| formula | space group | case | functional | remark | result |
|---|---|---|---|---|---|
| NaFe(OH)₄ homobilayer | - | - | ML-r2SCAN+rVV10 | this method failed a lab check | ideal work of separation 0.694 J/m^2 |
| In0.4375Al0.5625As/AlAs0.9375P0.0625 on InAs(001) | - | - | ML-HSE06 with spin–orbit coupling | this method failed a lab check | conduction band lineup (second layer measured from the first layer) 0.07 eV |
| Sr0.5Ca0.5Zr0.5Ti0.5O3/SrSnO3 on BaZr0.75Sn0.25O3(001) | - | - | an ML model of a dielectric-dependent hybrid with spin–orbit coupling | this method failed a lab check | valence band lineup (first layer measured from the second layer) 0.43 eV |
| C₈H₂Cl₂N₂O₂ | No. 62 | oxygen vacancy defect (Vac_O) | ML-r2SCAN with HSE06 band edges | further charges may be stable | (+/0) thermodynamic transition level above the valence band edge 0.40 eV |